Estimates, from a fitted model

For each compound: ML-estimated elastic constant C44 [gigapascals]; ML-estimated energy of formation [eV/atom]; ML-estimated mean atomic volume [Å^3]; ML-estimated bulk modulus [GPa]
Al0.8Co4.424Ru1.896Mo0.88: 139 -0.12 12.26 238
Mn3Nb3Ir2Rh2: 115 -0.39 14.80 217
Mn0.06Fe0.94: 118 0.02 11.93 154
Sr3Sc4O9: 53 -3.6 13.66 130
Ta3Se4: 68 -0.8 21.2 86
K0.94Na0.06F: 12.3 -2.9 18.91 31.9
Ru(WO4)2 (P213): 30.4 -1.9 15.66 73
FeNb2: 71 -0.05 15.57 201
Ca2.99Mg0.01Al0.1Fe1.9Ge3O12: 70 -2.4 11.65 144
RbRhF4: 28.1 -2.3 15.16 55
Mn2.43Fe0.47Ca0.036Hg0.084Al1.98Si3O12: 96 -2.9 9.84 178
RbSn0.8Ge0.2Br3: 6.0 -1.3 36.8 15.1
AgNi3: 79 0.09 12.39 154
Ag0.83Ge0.17: 28.9 0.03 16.95 95
Ir0.2Pt0.8: 96 0.07 14.86 281
Dy2Ti2Te7 (Fd-3m): 20.7 -1.1 28.3 42.1